| crystal | symmetry | functional | result |
|---|---|---|---|
| Rh2InSi | Fm-3m | ML-r²SCAN | Drude plasma frequency 5.60 eV |
| BaSiAgC$_{4}$ | P2$_{1}$/m | ML-r²SCAN, from the Fermi surface | average plasma frequency 3.60 eV |
| ZnGaNiPd3Pt3 | P-31m | ML-r²SCAN | Drude plasma frequency 4.29 eV |
| CrFe$_{2}$Pt$_{8}$ | C2/m | ML-r²SCAN | Drude plasma frequency 3.05 eV |
| Co$_{7}$Ni$_{2}$Al | I4$_{1}$/amd | ML-r²SCAN | Drude plasma frequency 5.05 eV |
| Pr$_{6}$Ag$_{9}$Sb$_{4}$Te$_{3}$As$_{2}$ | C2/m | ML-r²SCAN | Drude plasma frequency 2.30 eV |
| CaNiPtSb2 | I-4m2 | ML-r²SCAN | Drude plasma frequency 4.43 eV |
| Ca$_{4}$YMg$_{5}$ | P4/mmm | ML-r²SCAN | Drude plasma frequency 4.33 eV |
| HfZn$_{12}$ | I4/mmm | ML-r²SCAN | Drude plasma frequency 5.40 eV |
| V$_{2}$Pt$_{3}$Zn$_{2}$ | R-3m | ML-r²SCAN | Drude plasma frequency 2.84 eV |
| Ba$_{7}$MgAl$_{3}$Zn$_{2}$Ag$_{2}$ | P-1 | ML-r²SCAN | Drude plasma frequency 1.66 eV |
| La$_{6}$Zn$_{2}$Ga | Fmmm | ML-r²SCAN | Drude plasma frequency 2.91 eV |
| Ta$_{2}$Cr$_{3}$B$_{4}$ | Immm | ML-r²SCAN | Drude plasma frequency 2.89 eV |
| CrCoNi$_{2}$N$_{3}$ | I-4m2 | ML-r²SCAN | Drude plasma frequency 2.88 eV |
| PdCrSe$_{3}$ | P2/m | ML-r²SCAN+rVV10 | Drude plasma frequency 2.55 eV |
| Al$_{8}$CoGe$_{2}$ | C2/m | ML-r²SCAN | Drude plasma frequency 4.89 eV |
| Mg$_{2}$Sc$_{2}$AgP | Fmmm | ML-r²SCAN | Drude plasma frequency 2.87 eV |
| MgIr$_{3}$Nb$_{2}$ | P6$_{3}$mc | ML-r²SCAN | Drude plasma frequency 3.92 eV |
| La2Pd6GaGe | C2/m | ML-r²SCAN | Drude plasma frequency 3.20 eV |
| Sr$_{2}$Ag$_{2}$Sn$_{3}$ | C2/m | ML-r²SCAN | Drude plasma frequency 3.91 eV |
| ScNi3Al9 | R32 | ML-r²SCAN | Drude plasma frequency 3.41 eV |
| Sc$_{3}$Zr$_{2}$Ni | P4/mmm | ML-r²SCAN | Drude plasma frequency 3.45 eV |
| Al$_{5}$Ga | Cmmm | ML-r²SCAN | Drude plasma frequency 9.91 eV |
| Zr$_{4}$LiIr$_{2}$ | R-3m | ML-r²SCAN | Drude plasma frequency 3.66 eV |